Surrogate-model predictions

hexagonal ZnS (0001)A [4H polytype] covered by tetragonal CoPt (001); ML-estimated r2SCAN+rVV10 (remark: this method failed a lab check: work of separation); ideal work of separation (W_sep): 1.88 J/m²
cubic TiNiSn (110) covered by β-W (110); ML-estimated r2SCAN+rVV10 (remark: this method failed a lab check: work of separation); ideal work of separation (W_sep): 4.11 J/m²
cubic InSb (110) covered by hexagonal AlB2 (10-12); ML-estimated r2SCAN+rVV10 (remark: this method failed a lab check: work of separation); ideal work of separation (W_sep): 0.95 J/m²
rhombohedral RbLuSe2 (10-14) covered by tetragonal CuGaS2 (101); ML-estimated r2SCAN+rVV10; ideal work of separation (W_sep): 0.6 J/m²
Pm-3m YMg(100) on P-3m1 Sb2Te(0001); ML-estimated r2SCAN+rVV10; ideal work of separation (W_sep): 2.85 J/m²
Pnma MoGe2(101) on P6/mmm ZrB2(11-20); ML-estimated r2SCAN+rVV10; ideal work of separation (W_sep): 3.84 J/m²
Al3Sc (111)/Ta-ended Ta2N (0001); ML-estimated r2SCAN+rVV10 (remark: this method has passed no lab check, and failed one on pairs that react); separation work: 4.47 J/m²
Ni (111)/Ta2C (0001); ML-estimated r2SCAN+rVV10 (remark: this method has passed no lab check, and failed one on pairs that react); separation work: 5.62 J/m²